Estimates, from a fitted model

For each compound: ML-estimated band gap energy [electronvolts]; ML-estimated hardness [GPa]; ML-estimated shear modulus [GPa]
scandium aluminum phosphide (Sc0.5Al0.5P) (P63mc) = 1.67 6.2 38.6
sodium zinc phosphide (NaZn4P3) (R-3m) = 1.49 3.57 28.6
Cu1.56Ag0.44ZnSnSe4 = 0.98 2.25 23.2
NaF0.2Cl0.8 (Fm-3m) = 8.40 0.262 16.1
AgTmS2 = 2.50 1.66 24.9
Ba0.25Pb0.75S = 1.56 1.17 24.5
Nd2Cr(PbO2)6 = 2.04 2.92 21.3
CrTe3Sn = 0.20 1.80 16.6
Li0.95SiB6W0.05 = 2.19 25.9 147
ZnLaSO = 3.08 4.26 41.1
Rb0.4K1.6FeGe3Se8 (P21) = 1.87 1.78 10.9
Cu1.92O0.96P0.024N0.096 = 2.45 2.33 14.2
Sr4V1.5Ta0.5Se6O21 = 3.04 3.14 23.1
Cd0.15Hg7.35As4Cl6 = 1.82 0.78 11.6
potassium platinum oxide (K2PtO2) = 2.12 3.23 30.8
Sb1.14As0.86O3 (Pccn) = 3.66 2.19 20.0
Tl0.7Cs0.3I = 2.96 0.290 6.1
ScEr4SbS9 = 1.68 3.27 33.7
Hg0.2Ge0.8Se = 1.35 1.28 14.4
Cl11CuMg3Rb3 = 3.15 1.42 10.7
Ba2ZnCu2S2O2 = 2.59 4.03 41.6
Cs2Ge2Mg3Se8 = 2.44 2.15 11.4
Rb4BiAs3Se7 = 1.08 0.96 9.9
Zn0.94Fe0.06V2O6 = 1.85 5.6 35.7